Task: estimate the ML-r2SCAN result for CsRbZn2Fe6O12 (P1).
Answer: ε<sub>inf</sub> 3.93

Task: estimate the ML-r2SCAN result for WSO6 (P21/c).
Answer: ε<sub>inf</sub> 4.06

Q: What does ML-HSE06, on the structure from r2SCANh give for Cu<sub>2</sub>ZnSiSe<sub>3</sub>S (Cm, monoclinic)?
A: The optical dielectric constant ε<sub>∞</sub> calculated with HSE06 is 6.91.

Task: estimate the ML-r2SCAN result for Mg<sub>2</sub>Al<sub>2</sub>O<sub>5</sub> (Ima2, orthorhombic).
Answer: ε<sub>inf</sub> 2.94

Task: estimate the ML-r2SCAN and r2SCAN+rVV10 result for CsZnBr3 (P3121).
Answer: ε<sub>inf</sub> 3.07

Q: What does ML-HSE06 give for Mn<sub>2</sub>VO<sub>4</sub> (Cm, monoclinic)?
A: The ε<sub>inf</sub> is 5.71.

Task: estimate the ML-r2SCAN result for Zn<sub>2</sub>TiMoN<sub>4</sub> (P6<sub>3</sub>mc, hexagonal).
Answer: high-frequency dielectric constant ε<sub>∞</sub> (r2SCAN) 13.5

Task: estimate the ML-r2SCAN result for Y<sub>3</sub>Sb<sub>5</sub>O<sub>12</sub> (P31m, trigonal).
Answer: high-frequency dielectric constant ε<sub>∞</sub> (r2SCAN) 4.39

Task: estimate the ML-r2SCAN result for NaMgSnH<sub>6</sub>Rh (Fmm2, orthorhombic).
Answer: high-frequency dielectric constant ε<sub>∞</sub> (r2SCAN) 6.52

Q: What does ML-HSE06 give for Ga<sub>7</sub>AuSe<sub>10</sub> (P4<sub>3</sub>32, cubic)?
A: The ε<sub>inf</sub> is 7.40.

Task: estimate the ML-r2SCAN result for Ti<sub>6</sub>ReO<sub>14</sub> (P-42<sub>1</sub>m, tetragonal).
Answer: ε<sub>inf</sub> 7.80

Task: estimate the ML-r2SCAN result for AgCuP<sub>2</sub>S<sub>6</sub> (C2/c, monoclinic).
Answer: high-frequency dielectric constant ε<sub>∞</sub> (r2SCAN) 6.59

Q: What does ML-r2SCAN give for BaSi<sub>2</sub>O<sub>2</sub>N<sub>2</sub> (P2<sub>1</sub>/c, monoclinic)?
A: The ε<sub>inf</sub> is 3.51.

Task: estimate the ML-HSE06 result for LaTa2B3O11 (P-4).
Answer: ε<sub>inf</sub> 4.01

Q: What does ML-r2SCAN give for KLiTlGaF<sub>6</sub> (F-43m, cubic)?
A: The high-frequency dielectric constant ε<sub>∞</sub> (r2SCAN) is 2.59.

Q: What does ML-r2SCAN+rVV10 and PBEsol+U give for MgSiHgSe3 (#150)?
A: The ε<sub>inf</sub> is 7.26.

Q: What does ML-r2SCAN give for Tl<sub>2</sub>PbMgO<sub>6</sub> (R3, rhombohedral)?
A: The high-frequency dielectric constant ε<sub>∞</sub> (r2SCAN) is 6.33.

Q: What does ML-HSE06 give for BaCaTe<sub>2</sub> (R-3m, rhombohedral)?
A: The ε<sub>inf</sub> is 5.55.

Task: estimate the ML-r2SCAN result for Ca<sub>2</sub>MgO<sub>3</sub> (Fm-3m, cubic).
Answer: ε<sub>inf</sub> 3.41

Task: estimate the ML-r2SCAN result for ScTiSbO<sub>6</sub> (P4<sub>2</sub>nm, tetragonal).
Answer: high-frequency dielectric constant ε<sub>∞</sub> (r2SCAN) 4.95

Q: What does ML-r2SCAN give for K<sub>3</sub>As<sub>5</sub>PbO<sub>16</sub> (R-3, rhombohedral)?
A: The high-frequency dielectric constant ε<sub>∞</sub> (r2SCAN) is 3.03.

Task: estimate the ML-HSE06 result for NaCeP<sub>2</sub>O<sub>7</sub> (Pnma, orthorhombic).
Answer: ε<sub>inf</sub> 2.63

Q: What does ML-HSEsol give for CrRh<sub>3</sub>O<sub>6</sub> (Pbca, orthorhombic)?
A: The ε<sub>inf</sub> is 8.00.

Q: What does ML-r2SCAN give for Dy<sub>4</sub>Tm<sub>2</sub>Ti<sub>6</sub>O<sub>21</sub> (Fd-3m, cubic)?
A: The ε<sub>inf</sub> is 5.30.

Task: estimate the ML-HSE06 result for Sr2ScNbO6 (P21/c).
Answer: ε<sub>inf</sub> 4.22

Q: What does ML-HSE06, on the structure from r2SCAN give for Ba<sub>8</sub>Ta<sub>14</sub>WTiO<sub>48</sub> (P312, trigonal)?
A: The ε<sub>inf</sub> is 3.52.

Task: estimate the ML-HSE06 result for Bi<sub>3</sub>SbS<sub>6</sub> (Pmc2<sub>1</sub>, orthorhombic).
Answer: ε<sub>inf</sub> 11.0

Task: estimate the ML-r2SCAN result for Ba<sub>2</sub>LaGaGeO<sub>6</sub> (P2<sub>1</sub>, monoclinic).
Answer: high-frequency dielectric constant ε<sub>∞</sub> (r2SCAN) 4.06

Task: estimate the ML-HSE06 result for ScSnO<sub>3</sub> (P-31m, trigonal).
Answer: ε<sub>inf</sub> 3.90

Task: estimate the ML-HSE06 result for Ba<sub>4</sub>BiP<sub>7</sub> (P2<sub>1</sub>/m, monoclinic).
Answer: ε<sub>inf</sub> 8.6

Task: estimate the ML-r2SCAN result for TlAg<sub>3</sub>ZrTe<sub>4</sub> (P-43m, cubic).
Answer: high-frequency dielectric constant ε<sub>∞</sub> (r2SCAN) 7.01

Task: estimate the ML-r2SCAN result for K<sub>2</sub>Zr<sub>2</sub>Hg<sub>2</sub>As<sub>2</sub>S<sub>9</sub> (Cmcm, orthorhombic).
Answer: ε<sub>inf</sub> 6.41